* Hf2Pd on AlGaAs2(110): ML-r2SCAN interface energy 0.45 J/m²
* lanthanum hexaboride on beryllium telluride (001): ML-r2SCAN interface energy 0.88 J/m²
* V5Si3 on GaN(000-1): ML-r2SCAN interface energy 2.19 J/m²
* Ni$_{3}$Sb on gallium antimonide (110): ML-r2SCAN interface energy 0.54 J/m²
* titanium monoselenide on O-terminated diamond(001): ML-r2SCAN interface energy -4.66 J/m²
* Ni$_{2}$In$_{3}$ on boron phosphide (001): ML-r2SCAN interface energy 1.21 J/m²
* titanium diboride on silicon(110): ML-r2SCAN interface energy 1.91 J/m²
* VCoSi on diamond(110): ML-r2SCAN interface energy 4.25 J/m²
* ScRh on Cd2SeTe(110): ML-r2SCAN interface energy 0.18 J/m²
* Ta$_{2}$AlC on 3C-SiC(110): ML-r2SCAN interface energy 1.70 J/m²
* strontium on CdZnTe$_{2}$(001): ML-r2SCAN interface energy -3.88 J/m²
* MgRh on Si(111): ML-r2SCAN interface energy -0.89 J/m²
* RhPb on silicon(001): ML-r2SCAN interface energy -0.52 J/m²
* vanadium diboride on zinc sulfide (001): ML-r2SCAN interface energy 1.44 J/m²
* palladium antimonide on zinc oxide (10$\bar{1}$0): ML-r2SCAN interface energy 1.18 J/m²
* niobium disilicide on cadmium telluride (001): ML-r2SCAN interface energy 1.51 J/m²